Estimated by a model fitted to DFT

Calculations on Pm-3n Nb3Sn(100) on Fm-3m Ir(100) with surrogate r2SCAN+rVV10 yield an interface separation energy of 5.8 J m-2. Calculations on P63/mmc GaS(0001) on Fm-3m MgS(100) with surrogate r2SCAN+rVV10 yield an interface separation energy of 0.3 J m-2. With surrogate r2SCAN+rVV10, we obtain for K2O (111) deposited on PbI2 (0001) [4H polytype] an interface separation energy of 0.3 J m-2. With surrogate r2SCAN+rVV10, we obtain for SrHfO3 (001) deposited on Ba2MgWO6 (110) an interface separation energy of 1.4 J m-2. Calculations on Nb (100) deposited on Ta5Si3 (211) with surrogate r2SCAN+rVV10 yield an interface separation energy of 4.5 J m-2. With surrogate r2SCAN+rVV10, we obtain for ZrB2 (0001) deposited on K3Sb (0001) (remark: this method failed a lab check: work of separation) an interface separation energy of 1 J m-2. Calculations on Fd-3m ZrW2(110) on Pnma NiGe(101) with surrogate r2SCAN+rVV10 yield an interface separation energy of 4.3 J m-2. Calculations on RbLaSe2 (10-14) deposited on AgGaS2 (110) with surrogate r2SCAN+rVV10 yield an interface separation energy of 0.5 J m-2.